Learned estimates of DFT results for known or invented materials (not calculations).

[ML-DFT-r2SCAN] glassy Ta–Al–Y–O–N (15.1 at.% Ta, 10.8 at.% Al, 10.1 at.% Y, 54.5 at.% O and 9.6 at.% N) (remark: a learned potential made the glass): static dielectric constant = 17